Surrogate-model predictions for real and hypothetical materials (not calculations).

ML-r²SCAN gives orthorhombic NaCuThPo$_3$ in Cmcm a band gap E$_g$ neglecting spin-orbit coupling (r2SCAN) of 1.08 eV.

ML-r²SCAN predicts that C6H18Br2N2O2Zn in P21 has a band gap E$_g$ neglecting spin-orbit coupling (r2SCAN) of 5.22 eV.

ML-r²SCAN gives tetragonal LaAg$_5$F$_8$ in I$\bar{4}$m2 a band gap E$_g$ neglecting spin-orbit coupling (r2SCAN) of 1.17 eV.

ML-r²SCAN predicts that cubic HfV$_2$O$_7$ in Pa$\bar{3}$ has a band gap E$_g$ neglecting spin-orbit coupling (r2SCAN) of 3.13 eV.

ML-r²SCAN gives monoclinic Ba$_2$CaUS$_6$ in P2$_1$/c a band gap E$_g$ neglecting spin-orbit coupling (r2SCAN) of 1.24 eV.

ML-r²SCAN predicts that cubic RbP$_2$S$_4$ in I$\bar{4}$3m has a band gap E$_g$ neglecting spin-orbit coupling (r2SCAN) of 2.82 eV.

ML-r²SCAN predicts that monoclinic YBeCl$_5$ in C2/c has a band gap E$_g$ neglecting spin-orbit coupling (r2SCAN) of 4.81 eV.

ML-r²SCAN predicts that triclinic Mg$_{11}$Mo$_4$O$_{23}$ in P1 has a band gap E$_g$ neglecting spin-orbit coupling (r2SCAN) of 2.73 eV.

ML-r²SCAN predicts that trigonal LiCaYBe$_6$P$_6$ in P3m1 has a band gap E$_g$ neglecting spin-orbit coupling (r2SCAN) of 0.66 eV.

ML-r²SCAN gives tetragonal CdCaO$_4$ in P4/nbm a band gap E$_g$ neglecting spin-orbit coupling (r2SCAN) of 2.20 eV.

ML-r²SCAN predicts that rhombohedral Mg$_4$NiO$_6$ in R$\bar{3}$c has a band gap E$_g$ neglecting spin-orbit coupling (r2SCAN) of 1.78 eV.

ML-r²SCAN gives monoclinic CsSnSbTe$_3$ in P2$_1$/m a band gap E$_g$ neglecting spin-orbit coupling (r2SCAN) of 0.76 eV.